Approximate values from a learned model

Ag$_3$Cu$_2$F$_7$ (I4/mmm) by ML-DFT (r2SCAN) => Poisson ratio (ν) 0.432
La$_3$Al$_2$As$_2$P$_4$ (I4/mmm) by ML-DFT (r2SCAN) => cohesive energy 4.63 eV/atom